| Crystal | Functional | Remark | Static dielectric constant ε<sub>0</sub> |
|---|---|---|---|
| a-Sn-Ta-O (cation ratio Sn:Ta = 65:35) | ML-r2SCAN | a learned potential made the glass | 15.7 |